Estimated by a model fitted to DFT

## rock-salt NbN (100)/AgScO2 (0001) junction
ML-r²SCAN+rVV10 results
remark: this method failed a lab check: work of separation
work of separation: 1.35 J/m²

## C2/c CaGa4O7(100) on Ibam SiS2(100)
ML-r²SCAN+rVV10 results
work of separation: 0.45 J/m²

## Pt (100)/Bi2Al4O9 (100) junction
ML-r²SCAN+rVV10 results
remark: this method failed a lab check: work of separation
work of separation: 0.69 J/m²

## Xe (111)/BiO2 (100) junction
ML-r²SCAN+rVV10 results
work of separation: 0.14 J/m²

## Ba2PdF6 (100)/CaS (100) junction
ML-r²SCAN+rVV10 results
work of separation: 0.89 J/m²

## Cr(110) on TiSi-ended Ti5Si3(0001) (Mn5Si3 structure)
ML-r²SCAN+rVV10 results
remark: this method has passed no lab check, and failed one on pairs that react
work of separation: 3.66 J/m²

## Co2B (101)/V3Si (111) junction
ML-r²SCAN+rVV10 results
work of separation: 4.8 J/m²

## Cmcm SrSn(010) on R3m InGaZnO4(11-20)
ML-r²SCAN+rVV10 results
remark: this method failed a lab check: work of separation
work of separation: 1.29 J/m²

## NbTe4 (111)/TaSi2 (0001) junction
ML-r²SCAN+rVV10 results
work of separation: 1.69 J/m²

## Pd3Te2 (110)/ZrTe5 (010) junction
ML-r²SCAN+rVV10 results
work of separation: 0.62 J/m²

## TaS2 (0001)/LaLuO3 (001) junction
ML-r²SCAN+rVV10 results
remark: this method failed a lab check: work of separation
work of separation: 0.82 J/m²

## BeF2 (10-11)/cubic GaN (110) junction
ML-r²SCAN+rVV10 results
work of separation: 1 J/m²

## P-3m1 ZrTe2(0001) on P213 CoSi(111)
ML-r²SCAN+rVV10 results
work of separation: 1.28 J/m²

## ZrSi (010)/Ti2O (10-10) junction
ML-r²SCAN+rVV10 results
work of separation: 3.87 J/m²

## Tm (0001)/SbI3 (0001) junction
ML-r²SCAN+rVV10 results
remark: this method failed a lab check: work of separation
work of separation: 2.02 J/m²

## TiB (210)/Mo3B2 (110) junction
ML-r²SCAN+rVV10 results
work of separation: 5.24 J/m²

## LaSn3 (110)/ThNi2 (10-10) junction
ML-r²SCAN+rVV10 results
work of separation: 3.33 J/m²

## P63/mmc TiSe(10-10) on P41212 SiO2(100)
ML-r²SCAN+rVV10 results
remark: this method failed a lab check: work of separation
work of separation: 2.06 J/m²

## Ag(111) on NiSi(111) (MnP structure)
ML-r²SCAN+rVV10 results
remark: this method has passed no lab check, and failed one on pairs that react
work of separation: 2.16 J/m²

## Pmmn Ag3Sn(100) on P21/m Pt6Si5(001)
ML-r²SCAN+rVV10 results
work of separation: 2.42 J/m²

## Zr5Si3 (10-10)/Cu2GeSe3 (010) junction
ML-r²SCAN+rVV10 results
remark: this method failed a lab check: work of separation
work of separation: 2.85 J/m²

## Pm-3m CoAl(100) on P212121 BeO2H2(001)
ML-r²SCAN+rVV10 results
remark: this method failed a lab check: work of separation
work of separation: 1.12 J/m²

## PtGe2 (101)/Ta3B2 (100) junction
ML-r²SCAN+rVV10 results
work of separation: 3.8 J/m²

## Ta2B (101)/hexagonal C (0001) junction
ML-r²SCAN+rVV10 results
work of separation: 1.29 J/m²

## CrSb (10-10)/BaZrN2 (001) junction
ML-r²SCAN+rVV10 results
remark: this method failed a lab check: work of separation
work of separation: 0.84 J/m²

## NiAl (110) coating on B-terminated MgB2 (0001) (aluminium diboride structure)
ML-r²SCAN+rVV10 results
remark: this method has passed no lab check, and failed one on pairs that react
work of separation: 4.08 J/m²

## NaO (0001)/ZnGa2O4 (111) junction
ML-r²SCAN+rVV10 results
work of separation: 2.15 J/m²

## Ti3AlN (100)/SnSe (010) (Cmcm) junction
ML-r²SCAN+rVV10 results
remark: this method failed a lab check: work of separation
work of separation: 1.55 J/m²

## Ir3Si4 (100)/monoclinic Al2O3 (100) junction
ML-r²SCAN+rVV10 results
remark: this method failed a lab check: work of separation
work of separation: 0.51 J/m²

## BaSi2O5 (100)/Na2O (111) junction
ML-r²SCAN+rVV10 results
work of separation: 0.59 J/m²

## Ca (111) coating on C-terminated W2C (110) (ζ-Fe2N structure)
ML-r²SCAN+rVV10 results
remark: this method has passed no lab check, and failed one on pairs that react
work of separation: 2.73 J/m²

## P-3m1 Ag2F(10-10) on Fmmm Rb2P3(001)
ML-r²SCAN+rVV10 results
remark: this method failed a lab check: work of separation
work of separation: 0.61 J/m²